Approximate values from a learned model for real and hypothetical materials (not calculations)

Q: What does ML-r²SCAN+rVV10 give for R32 Ni3Se2(11-20) on P4/mmm TiAl(101)?
A: The contact potential difference Φ(Ni3Se2) − Φ(TiAl) is 0.30 eV.

Task: estimate the ML-r²SCAN+rVV10 result for the cubic ScPd3(111)/tetragonal Nb21S8(100) interface.
Answer: contact potential difference Φ(ScPd3) − Φ(Nb21S8) 0.59 eV

Q: What does ML-r²SCAN+rVV10 give for the tetragonal Hf2Ge(101)/hexagonal PtSn(10-10) interface?
A: The contact potential difference Φ(Hf2Ge) − Φ(PtSn) is -0.93 eV.

Task: estimate the ML-r²SCAN+rVV10 result for the tetragonal Ta3B2(100)/fcc Cu(111) interface, lattice match 3.
Answer: contact potential difference Φ(Ta3B2) − Φ(Cu) -0.92 eV

Q: What does ML-r²SCAN+rVV10 give for the cubic Ir(111)/hexagonal NbB2(0001) interface, lattice match 2?
A: The contact potential difference Φ(Ir) − Φ(NbB2) is 0.92 eV.

Q: What does ML-r²SCAN+rVV10 give for the bct In(110)/orthorhombic ZrPtGe(101) interface?
A: The contact potential difference Φ(In) − Φ(ZrPtGe) is -0.15 eV.

Q: What does ML-r²SCAN+rVV10 give for the cubic V3Sb(100)/orthorhombic Ti6Ge5(011) interface?
A: The contact potential difference Φ(V3Sb) − Φ(Ti6Ge5) is -0.39 eV.

Task: estimate the ML-r²SCAN+rVV10 result for the orthorhombic Ti3B4(001)/cubic ScSb(100) interface.
Answer: contact potential difference Φ(Ti3B4) − Φ(ScSb) -0.51 eV